{"compound": "P4/mmm TiAl(101) on R-3m BaTiF6(11-20)", "method": "ML-r2SCAN+rVV10 with HSE06 band edges", "remark": "this method failed a lab check", "electron Schottky barrier [eV]": 0.51}